ML-r2SCAN meta-GGA predicts that Ca$_2$Cu$_3$AgGe$_4$ (No. 150) has a reflectance trough wavelength of 460 nm.